Learned estimates of DFT results for possibly hypothetical materials.

crystal, space group, case, method, remark, result
CuCdSnTe4, Ama2, -, ML-G0W0 with spin-orbit coupling, -, estimated band gap 0.6 eV
Sc4Ti12In9Ge3Au4, "P-4, No. 81", -, ML-r2SCAN, -, estimated band gap 0.0 eV
Se2BeGeTe2S2, "C2, No. 5", "nitrogen on the sulfur site, growth conditions most conducive to defect formation", ML-r²SCAN+rVV10 with HSE06 band edges, further charges may be stable, formation energy (E_F = E_g/2) 2.4 eV
amorphous Ta2O5-Al2O3 (molar ratio 93:7), -, -, ML-r²SCAN+rVV10, a learned potential made the glass, dens. 7.2 g cm⁻³
amorphous SiO2-SrO-ZrO2-Al2O3 (molar ratio 69.7:13.3:14.4:2.6), -, -, ML-r²SCAN+rVV10, a learned potential made the glass, energy of formation -3.1 eV/atom
spinel Mg2GeO4(110)/cubic SiC2N4(110), -, -, ML-r²SCAN+rVV10 with HSE06 band edges, -, valence band offset of Mg2GeO4 with respect to SiC2N4 -1.1 eV
amorphous SiO2-Ta2O5 (molar ratio 91.9:8.1), -, -, ML-r²SCAN+rVV10, a learned potential made the glass, dens. 3.0 g cm⁻³
GaGeTe, "R-3m, No. 166", aluminum on the tellurium site, ML-r²SCAN+rVV10 with HSE06 band edges, further charges may be stable, acceptor ionization energy (-/0) 0.1 eV